Crystal, Space group, Case, Method, Remark, Result
HfN on Cd2SeTe(110), -, -, ML-DFT (r2SCAN), -, interfacial energy σ 0.9 J/m²
Cu4Au5In, "P4/mmm, #123", -, ML-DFT (r2SCAN), -, modulus of rigidity 23 GPa
ordered Hf0.5Ti0.5O2, "I41/a, #88", point defect Nb_Hf, ML-DD-RSH-CAM, further charges may be stable, (1+/0) thermodynamic transition level above the valence band edge 3.8 eV
"Cd0.0625Mg0.9375S0.125Te0.875/Hg0.625Cd0.375S0.125Te0.875 heterostructure, (110) orientation, at the in-plane lattice constant of Zn0.0625Cd0.9375Te", -, -, ML-HSE06 + spin-orbit coupling, this method failed a lab check, E_c(Hg0.625Cd0.375S0.125Te0.875) - E_c(Cd0.0625Mg0.9375S0.125Te0.875) -1.5 eV